Surrogate-model predictions

Task: estimate the ML-estimated r2SCAN+rVV10 result for I4/mmm Ca4Sb2O(001) on I4/mmm Ba4As2O(001).
Answer: work of separation 0.57 J/m²

Task: estimate the ML-estimated r2SCAN+rVV10 result for the Fm-3m Au(111)/P-1 Mg2V2O7(010) interface (remark: this method failed a lab check: work of separation).
Answer: work of separation 0.45 J/m²

Q: What does ML-estimated r2SCAN+rVV10 give for the Immm Na2PtO2(011)/P63/mmc K3Bi(0001) interface?
A: The work of separation is 0.7 J/m².

Q: What does ML-estimated r2SCAN+rVV10 give for the P63/mcm Nb5N6(10-10)/P42/nmc HfO2(001) interface (remark: this method failed a lab check: work of separation)?
A: The work of separation is 2.66 J/m².

Q: What does ML-estimated r2SCAN+rVV10 give for P63/m Nb3S4(11-20) on Fm-3m HfC(100)?
A: The work of separation is 1.24 J/m².

Task: estimate the ML-estimated r2SCAN+rVV10 result for the I41/a SrMoO4(112)/P-6m2 GaSe(0001) interface.
Answer: work of separation 0.26 J/m²

Q: What does ML-estimated r2SCAN+rVV10 give for P-6m2 WC(10-11) on P6/mmm LaCu2(10-11)?
A: The work of separation is 3.07 J/m².

Q: What does ML-estimated r2SCAN+rVV10 give for the P63/mmc Ti(10-11)/Fd-3m LuIr2(110) interface?
A: The work of separation is 5.53 J/m².